Machine-learning estimates, not calculations

At the ML-predicted r2SCAN+rVV10 level, lithium niobate-structured LiTaO3(10−10) covered by NiAl(110) (remark: this method failed a lab check: a work of adhesion's change between two substrates) shows a work of separation of 1.02 J/m².
According to ML-predicted r2SCAN+rVV10, P4_2/mnm TaO2(110)/Pnma SrZnO2(001) (remark: this method failed a lab check: work of separation) has a work of separation of 1.91 J/m².
According to ML-predicted r2SCAN+rVV10, Fm-3m Cu(110)/Pnma Co2Si(001) has a work of separation of 4.35 J/m².
At the ML-predicted r2SCAN+rVV10 level, Im-3m W(100)/I4/m Ti4O5(101) shows a work of separation of 4.75 J/m².
At the ML-predicted r2SCAN+rVV10 level, R-3m SrSn2As2(0001)/P6_3/mmc AuSn(10-10) shows a work of separation of 0.71 J/m².
At the ML-predicted r2SCAN+rVV10 level, R32 Ni3Se2(10-11)/Im-3m Nb(110) shows a work of separation of 3.09 J/m².
According to ML-predicted r2SCAN+rVV10, Pm-3m ZrIr3(100)/P4/mmm TiAl(101) has a work of separation of 5.75 J/m².
At the ML-predicted r2SCAN+rVV10 level, P4/mmm MnAl(001)/Pm-3m LuMg(111) shows a work of separation of 3.01 J/m².
According to ML-predicted r2SCAN+rVV10, Fm-3m Co(111)/P2_1/c MoO2(010) has a work of separation of 2.02 J/m².
According to ML-predicted r2SCAN+rVV10, Fm-3m YSb(100)/Fm-3m Ir(111) has a work of separation of 2.82 J/m².
At the ML-predicted r2SCAN+rVV10 level, Fm-3m Rb2Se(110)/P4/nmm SmSF(001) shows a work of separation of 0.36 J/m².
At the ML-predicted r2SCAN+rVV10 level, anti-CdI2-structured Nb2C(0001) covered by La(111) (remark: this method has passed no lab check, and failed one on pairs that react) shows a work of separation of 3 J/m².
At the ML-predicted r2SCAN+rVV10 level, fluorite-structured PbF2(111) covered by TiAl(101) (remark: this method failed a lab check: a work of adhesion's change between two substrates) shows a work of separation of 1.32 J/m².